# A fitted model's guesses for known or invented materials

We ran ML-DFT (r2SCAN) on YOF (R$\bar{3}$m) and found that its mean electron mass is 1.63 m_e.
We ran ML-DFT (r2SCAN) on MnSrPF (P4/nmm) and found that its mean electron mass is 3.6 m_e.
When Na$_3$PS$_4$ (I$\bar{4}$3m) is calculated with ML-DFT (r2SCAN), the mean electron mass is 0.63 m_e.
We ran ML-r2SCAN+rVV10 on PaO$_4$B (P$\bar{1}$) and found that its mean electron mass is 21.7 m_e.
We ran ML-r2SCAN+rVV10 on Rb2CdBr2F2 (I4/mmm) and found that its mean electron mass is 0.45 m_e.
We ran ML-DFT (r2SCAN) on Cd$_2$GeP$_4$ (Pnma) and found that its mean electron mass is 0.39 m_e.
We ran ML-r2SCAN+rVV10 on C$_6$H$_8$Cl$_2$N$_2$O$_2$Zn (Pc) and found that its mean electron mass is 8.4 m_e.
We ran ML-DFT (r2SCAN) on Zr$_2$Hf$_2$Ca$_3$BaN$_8$ (P$\bar{1}$) and found that its mean electron mass is 0.39 m_e.
We ran ML-DFT (r2SCAN) on RhSrAtO$_6$ (P312) and found that its mean electron mass is 2.20 m_e.
We ran ML-DFT (r2SCAN) on Cs$_3$In$_2$P$_3$O$_{12}$ (P1) and found that its mean electron mass is 0.52 m_e.
When MgK$_3$Rb$_3$Cl$_8$ (R$\bar{3}$m) is calculated with ML-r2SCAN+rVV10, the mean electron mass is 0.49 m_e.
When Tl$_6$Mn$_3$La$_2$AsO$_{16}$ (P2/c) is calculated with ML-DFT (r2SCAN), the mean electron mass is 0.92 m_e.
When Bi$_{14}$Ga$_2$Ca$_3$O$_{27}$ (P2/c) is calculated with ML-DFT (r2SCAN), the mean electron mass is 0.70 m_e.
When Y4CrOS6 (P21) is calculated with ML-DFT (r2SCAN), the mean electron mass is 6.4 m_e.
We ran ML-DFT (r2SCAN) on BaSe$_3$ (P$\bar{4}$2$_1$m) and found that its mean electron mass is 0.60 m_e.
We ran ML-r2SCAN+rVV10 on C$_{14}$H$_{12}$Cl$_2$N$_2$O$_2$Os (C2/c) and found that its mean electron mass is 6.9 m_e.